| Crystal | Functional | Remark | VBO (first layer relative to the second layer) [eV] |
|---|---|---|---|
| La0.5Y0.5Al0.75In0.25O3/LaAl0.75Y0.25O3 heterojunction, strained to NdGaO3 (001) | an ML model of a dielectric-dependent hybrid with spin–orbit coupling | this method failed a lab check | -0.3 |
| La0.5Bi0.5Ga0.25Sc0.75O3/SrZr0.75Sn0.25O3 on Sr0.5Ca0.5SnO3(001) | an ML model of a dielectric-dependent hybrid with spin–orbit coupling | this method failed a lab check | 1.3 |
| LaGaO3/Ba0.5Pb0.5Hf0.75Ti0.25O3 heterojunction, strained to SrTiO3 (001) | an ML model of a dielectric-dependent hybrid with spin–orbit coupling | this method failed a lab check | -0.8 |
| Sr0.5Ca0.5TiO3/NaTaO3 heterojunction, strained to LaAlO3 (001) | an ML model of a dielectric-dependent hybrid with spin–orbit coupling | this method failed a lab check | 0.6 |
| KTaO3/PbZrO3 on SrTiO3(001) | an ML model of a dielectric-dependent hybrid with spin–orbit coupling | this method failed a lab check | -1.1 |
| SrSnO3/LaAl0.25Sc0.75O3 heterojunction, strained to SrZrO3 (001) | an ML model of a dielectric-dependent hybrid with spin–orbit coupling | this method failed a lab check | -0.6 |
| AgTaO3/KNbO3 heterojunction, strained to BaHf0.5Sn0.5O3 (001) | an ML model of a dielectric-dependent hybrid with spin–orbit coupling | this method failed a lab check | 0.2 |
| KNbO3/Ba0.5Ca0.5Sn0.75Ti0.25O3 heterojunction, strained to SrTiO3 (001) | an ML model of a dielectric-dependent hybrid with spin–orbit coupling | this method failed a lab check | 0.4 |
| β-Al0.5Ga1.5O3/β-Al1.25In0.25Ga0.5O3 heterojunction, strained to β-Al0.5Ga1.5O3 (010) | an ML model of a dielectric-dependent hybrid with spin–orbit coupling | this method failed a lab check | 0.2 |
| NaTaO3/YScO3 heterojunction, strained to SrHfO3 (001) | an ML model of a dielectric-dependent hybrid with spin–orbit coupling | this method failed a lab check | 0.0 |
| PbHf0.75Ti0.25O3/LaGa0.75Sc0.25O3 heterojunction, strained to LaGa0.75Sc0.25O3 (001) | an ML model of a dielectric-dependent hybrid with spin–orbit coupling | this method failed a lab check | 1.0 |
| β-Al0.75Ga1.25O3/β-In0.25Ga1.75O3 on β-In0.25Ga1.75O3(001) | an ML model of a dielectric-dependent hybrid with spin–orbit coupling | this method failed a lab check | 0.0 |
| La0.5Y0.5ScO3/AgTaO3 heterojunction, strained to CaHfO3 (001) | an ML model of a dielectric-dependent hybrid with spin–orbit coupling | this method failed a lab check | -0.7 |
| YLuO3/SrTiO3 heterojunction, strained to K0.5Na0.5TaO3 (001) | an ML model of a dielectric-dependent hybrid with spin–orbit coupling | this method failed a lab check | 0.1 |
| β-Al0.75In0.5Ga0.75O3/β-Al1.5In0.5O3 heterojunction, strained to β-Al0.5Ga1.5O3 (−201) | an ML model of a dielectric-dependent hybrid with spin–orbit coupling | this method failed a lab check | 0.4 |
| BaSn0.25Ti0.75O3/Sr0.5Pb0.5TiO3 on SrTiO3(001) | an ML model of a dielectric-dependent hybrid with spin–orbit coupling | this method failed a lab check | -1.2 |
| K0.5Na0.5NbO3/BaSnO3 on SrZr0.75Sn0.25O3(001) | an ML model of a dielectric-dependent hybrid with spin–orbit coupling | this method failed a lab check | 0.7 |
| β-In0.25Ga1.75O3/β-Al0.75Ga1.25O3 on β-Al1.5Ga0.5O3(−201) | an ML model of a dielectric-dependent hybrid with spin–orbit coupling | this method failed a lab check | 0.3 |
| Sr0.5Pb0.5SnO3/Ba0.5Ca0.5Hf0.5Ti0.5O3 heterojunction, strained to PbSnO3 (001) | an ML model of a dielectric-dependent hybrid with spin–orbit coupling | this method failed a lab check | 0.7 |
| KTaO3/NaTaO3 heterojunction, strained to LaAl0.25Sc0.75O3 (001) | an ML model of a dielectric-dependent hybrid with spin–orbit coupling | this method failed a lab check | 0.0 |
| β-In0.25Ga1.75O3/β-Al1.25In0.5Ga0.25O3 heterojunction, strained to β-InLuO3 (010) | an ML model of a dielectric-dependent hybrid with spin–orbit coupling | this method failed a lab check | 0.2 |
| Sr0.5Ca0.5SnO3/LaAl0.25Y0.75O3 heterojunction, strained to PbSnO3 (001) | an ML model of a dielectric-dependent hybrid with spin–orbit coupling | this method failed a lab check | -0.7 |
| LaGa0.25Sc0.75O3/BiAl0.25Sc0.75O3 heterojunction, strained to PbTiO3 (001) | an ML model of a dielectric-dependent hybrid with spin–orbit coupling | this method failed a lab check | -1.0 |
| NaSbO3/LaScO3 heterojunction, strained to La0.5Bi0.5ScO3 (001) | an ML model of a dielectric-dependent hybrid with spin–orbit coupling | this method failed a lab check | -0.5 |
| β-Al0.25In0.25Ga1.5O3/β-Al1.25In0.5Ga0.25O3 heterojunction, strained to β-Al2O3 (010) | an ML model of a dielectric-dependent hybrid with spin–orbit coupling | this method failed a lab check | 0.2 |
| KNbO3/CaZrO3 heterojunction, strained to PbZr0.75Sn0.25O3 (001) | an ML model of a dielectric-dependent hybrid with spin–orbit coupling | this method failed a lab check | 0.7 |
| BiScO3/CaSnO3 heterojunction, strained to SrHfO3 (001) | an ML model of a dielectric-dependent hybrid with spin–orbit coupling | this method failed a lab check | 1.4 |
| β-Al1.5In0.5O3/β-Al1.25In0.5Ga0.25O3 heterojunction, strained to β-Ga2O3 (010) | an ML model of a dielectric-dependent hybrid with spin–orbit coupling | this method failed a lab check | -0.1 |
| β-AlGaO3/β-In0.25Ga1.75O3 on β-In0.25Ga1.75O3(010) | an ML model of a dielectric-dependent hybrid with spin–orbit coupling | this method failed a lab check | 0.1 |
| KTa0.75Sb0.25O3/Sr0.5Ca0.5HfO3 on KTa0.25Sb0.75O3(001) | an ML model of a dielectric-dependent hybrid with spin–orbit coupling | this method failed a lab check | -0.1 |
| BaHf0.5Ti0.5O3/PbSnO3 heterojunction, strained to Ba0.5Pb0.5Hf0.5Ti0.5O3 (001) | an ML model of a dielectric-dependent hybrid with spin–orbit coupling | this method failed a lab check | -0.5 |
| La0.5Bi0.5Al0.25Sc0.75O3/KNbO3 on KTaO3(001) | an ML model of a dielectric-dependent hybrid with spin–orbit coupling | this method failed a lab check | 0.8 |